formula, symmetry, method, compression modulus [GPa]
Sc14TaNi19Ir7, I4/mmm, ML-r2SCAN+rVV10, 169
Sr2MgPd4Ga3, P-4m2, ML-r2SCAN, 80